Crystal & Symmetry & Theory & Mean sound speed [km/s] \\
\hline
orthorhombic LaZn$_{3}$In & Cmme, no. 67 & ML-r2SCAN & 2.69 \\
orthorhombic Cr$_{2}$GaP & Pmmn, no. 59 & ML-r2SCAN & 3.77 \\
SMnRhSb2 & I-4m2 & ML-r2SCAN & 2.20 \\
orthorhombic Eu$_{2}$Ga$_{3}$Si & Imma, no. 74 & ML-r2SCAN & 2.90 \\
tetragonal SrNi$_{2}$Ti$_{2}$O$_{7}$ & I4/mmm, no. 139 & ML-r²SCAN+U & 4.91 \\
tetragonal SrSc$_{2}$Ag$_{3}$ & P4/mmm, no. 123 & ML-r2SCAN & 2.24 \\
monoclinic Sn$_{3}$GeSe$_{4}$ & Pm, no. 6 & ML-r²SCAN+rVV10 & 2.04 \\
orthorhombic MgNb$_{2}$O$_{4}$ & Pmmn, no. 59 & ML-r²SCAN+U & 4.66 \\
monoclinic V$_{2}$MoC$_{6}$ & C2/m, no. 12 & ML-r²SCAN+rVV10 & 6.49 \\
tetragonal Y$_{8}$Ga & I4/mmm, no. 139 & ML-r2SCAN & 2.40 \\
trigonal MoReOsC & P3m1, no. 156 & ML-r2SCAN & 3.94 \\
monoclinic C$_{3}$H$_{4}$FeN$_{5}$ & Pc, no. 7 & ML-r²SCAN+U+rVV10 & 2.39 \\